{"compound": "BeGeAs2", "space_group": "Pna21", "method": "ML-r2SCAN+rVV10 and r2SCAN", "hole-polaron mass m_pol [m0]": 0.30}